Estimated by a model fitted to DFT

estimated HSE06 predicts that a nearest-neighbor pair of a N_i interstitial and tellurium at an oxygen site in rutile GeO2 (P42/mnm) has a binding energy in the neutral charge state of 0.11 eV.
ML-predicted HSE06 predicts that Br on the Si site next to Ga replacing a Si atom in 4H-SiC has a binding energy of the 0 complex of 0.61 eV.
ML-predicted HSE06 predicts that the Ga_In-N_i complex in bixbyite In2O3 (Ia-3) has a pair binding energy (Ga_In(0) + N_i(0) → Ga_In–N_i(0)) of 0.42 eV.
ML-predicted HSE06 predicts that one K atom in an interstitial position and a vacancy left by a missing Al atom on neighbouring sites in θ-Al2O3 has an energy released by the reaction v_Al(-3) + K_i(+1) → v_Al–K_i(-2) of 3.21 eV.
ML-predicted HSE06 gives a complex of O in place of one In atom and Sn replacing a Ga atom in InGaZnO4 (P2/m) (an ordered alloy) a binding energy (positive if they attract) (Fermi level at mid-gap) of -0.08 eV.
ML-predicted HSE06 predicts that a complex of As substituting for Si and substitutional Sb on the Si sublattice in α-quartz SiO2 has an association energy for As_Si(+1) + Sb_Si(+1) → As_Si–Sb_Si(+2) of -0.92 eV.
ML-predicted HSE06 gives I on Si's site next to Se on Si's site in silicon a binding energy (positive if they attract) (I_Si(0) + Se_Si(0) → I_Si–Se_Si(0)) of 1.84 eV.
ML-HSE06 predicts that a vacancy left by a missing N atom paired with the Re-on-Ga substitution at nearest-neighbour distance in wurtzite GaN has an energy lowering upon pairing, Re_Ga(+2) + v_N(+1) → Re_Ga–v_N(+3) of -0.6 eV.
ML-estimated HSE06 gives In substituting for Hf in the first coordination shell of Se occupying one O site in m-HfO2 a binding energy (positive if they attract) (Fermi level at the host's own trapped hole's level) of 1.27 eV.
ML-estimated HSE06 predicts that Zn at a site normally held by Zr next to La at a site normally held by Hf in Hf0.5Zr0.5O2 in hafnia's polar orthorhombic form, with Hf and Zr in alternate (001) planes has a binding energy (positive if they attract) (La_Hf(0) + Zn_Zr(0) → La_Hf–Zn_Zr(0)) of 1.2 eV.
ML-estimated HSE06 gives the W-on-Mo substitution adjacent to the Sn-on-Mo substitution in bulk 2H-MoS2 a binding energy (positive if they attract) (Sn_Mo(-2) + W_Mo(0) → Sn_Mo–W_Mo(-2)) of -0.14 eV.
surrogate HSE06 gives a complex of the O_i defect and one Sc atom in place of a host W atom at nearest-neighbour separation in bulk 2H-WSe2 a binding energy (positive if they attract) (Fermi level at the valence band's top) of 0.96 eV.
ML-HSE06 predicts that a nearest-neighbor pair of Sb in place of one Ga atom and a Ge_Ga substitution in monoclinic Ga2O3 has a binding energy, neutral complex from neutral partners of 0.06 eV.
ML-predicted HSE06 gives F on O's site next to interstitial C in wurtzite ZnO a neutral binding energy of 0.3 eV.
estimated HSE06 gives a complex of indium substituting for zinc and a selenium vacancy in zinc-blende ZnSe (F-43m) an equilibrium binding energy at the valence band's top of -0.8 eV.
estimated HSE06 predicts that substitutional S on the O sublattice paired with a N atom at an interstitial site in hexagonal La2O3 has a binding energy (attraction positive) for S_O(0) + N_i(+1) → S_O–N_i(+1) of 0.72 eV.
surrogate HSE06 predicts that a nearest-neighbor pair of a Be interstitial and S in place of one As atom in zinc-blende GaAs has a pair binding energy (S_As(+1) + Be_i(0) → S_As–Be_i(+1)) of 0.38 eV.
ML-HSE06 predicts that the Li_i-O_i pair in monoclinic ZrO2 has a neutral-state association energy of 2.69 eV.
surrogate HSE06 gives the Cl_O-O_N pair in orthorhombic Si2N2O a binding energy for E_F pinned at the conduction band's bottom of -0.41 eV.
ML-estimated HSE06 predicts that the N_i-O_i complex in diamond-cubic Ge (Fd-3m) has a complex binding energy, N_i(+1) + O_i(0) → N_i–O_i(+1) of 1.35 eV.